According to ML-HSE06+SOC, the Ge1−xSnx (x = 0.0625)/Si0.5Ge0.4375Sn0.0625 heterojunction on Si0.6875Ge0.3125(001) (remark: this method failed a lab check) has an electron barrier from the first layer into the second of -0.19 eV.

At the ML-HSE06 hybrid DFT level, a selenium-on-zinc antisite defect in MnSe5Zn4 (Cm, monoclinic) (remark: further charges may be stable) shows a transition level above valence band (0/-1) of 1.74 eV.

According to ML-r2SCAN+rVV10 with HSE06 band edges, Tl(0001)/CaWO4(001) has an electron barrier of 0.81 eV.

At the ML-r2SCAN+rVV10 level, the (100) surface of As3BaN3 (P1, triclinic) shows an ionization potential of 4.33 eV.

According to ML-HSE06+SOC, GaAs0.25Sb0.75/Al0.6875Ga0.3125Sb on InAs(001) (remark: this method failed a lab check) has a hole barrier from the first layer into the second of 0.23 eV.

At the ML-r2SCAN+rVV10 with HSE06 band edges level, a film of tetragonal Pb2ZrTiO6(100) [perovskite (110)] on tetragonal AlInAs2(112) [zincblende (110)] shows a valence offset (film less substrate) of -2.42 eV.

According to ML-r2SCAN+rVV10, the Ti(10-11)–monolayer MoS2 interface has a unrelaxed work of separation of 3.86 J/m².

At the ML-r2SCAN meta-GGA level, Cs6H10MgZn (P-43m, cubic) shows a predicted band gap of 3.18 eV.

According to ML-r2SCAN+rVV10 with HSE06 band edges, cubic NdCd(110)/cubic GaAs(110) (remark: this method failed a lab check; 4f levels left out) has an electron barrier of 0.58 eV.

At the ML-r2SCAN+rVV10 level, the hexagonal Ta2GaC(0001)/trigonal Pr2O3(01-11) interface, lattice match 2 (remark: this method failed a lab check) shows a work of separation of 1.86 J/m².

At the ML-HSE06 hybrid DFT level, aluminum-site palladium in AlAsSeZn (R3m, rhombohedral) (remark: further charges may be stable) shows a transition level above valence band (+1/0) of 0.47 eV.

According to ML-r2SCAN+rVV10, the Ag(111)–monolayer ZrNCl interface has a unrelaxed work of separation of 0.42 J/m².

At the ML-r2SCAN+rVV10 with HSE06 band edges level, Fm-3m Pd(110) on Pnma Zr3N4(100) (remark: this method failed a lab check) shows an electron barrier of 0.61 eV.

According to ML-r2SCAN meta-GGA, AgCs2F6Ga (Fm-3m, cubic) has a shear modulus of 16.4 GPa.

According to ML-r2SCAN meta-GGA, Co6Rh7Ti4 (Im-3m, cubic) has a bulk modulus of 209 GPa.

According to ML-r2SCAN meta-GGA, the (010) surface of CuPtSc (Cmcm, orthorhombic) has a surface energy of 1.54 J/m2.